Machine-learning estimates for known or invented materials (not calculations)

ML-r2SCAN with HSE06 band edges run on LuTaO4 (space group C2/c), Re substituting for Ta (ReTa), at the allowed chemical potentials that minimize its formation energy (remark: further charges may be stable) finished: energy of defect formation with the Fermi level at the gap centre = 0.36 eV
ML-r2SCAN with hybrid band edges run on amorphous BaO/single-layer MoTe2 (remark: a learned potential made the glass; this method failed a lab check) finished: conduction-band offset ΔE_c (BaO minus MoTe2) = 2.16 eV